formula; space group; system; method; ionization energy [eV]
KN3; R-3m; (0001) surface, from the bulk band edges; ML-DFT-HSE06; 5.6
LiSrYS3; Pnma; (101) surface, from the bulk band edges; ML-DFT-HSE06; 6.3
cadmium tin phosphide(1 1 6) surface; I-42d, No. 122; from the bulk band edges; ML-DFT-HSE06; 5.5
Sc2MoO6(2 1 1) surface; I41/acd, No. 142; from the bulk band edges; ML-DFT-r2SCAN; 7.2
cadmium selenite(1 0 0) surface; P21/c, No. 14; from the bulk band edges; ML-DFT-HSE06; 7.5
CdRuF6; R-3; (11-20) surface, from the bulk band edges; ML-DFT-HSE06; 8.6
Ca2Si7O16(0001) surface; R-3, No. 148; from the bulk band edges; ML-DFT-r2SCAN; 5.6
Ge2SeTe(1 0 1) surface; P21/m, No. 11; from the bulk band edges; ML-DFT-HSE06; 4.8
PbZr3O7(1 0 0) surface; P21/m, No. 11; from the bulk band edges; ML-DFT-r2SCAN; 5.6
Li2CuVSe2S2(1 1 0) surface; Cmm2, No. 35; from the bulk band edges; ML-DFT-HSE06; 5.1
NaInSe2(1 0 0) surface; I4/mcm, No. 140; from the bulk band edges; ML-DFT-HSE06; 6.6
barium digermanate(0 1 0) surface; Pnma, No. 62; from the bulk band edges; ML-DFT-HSE06; 7.3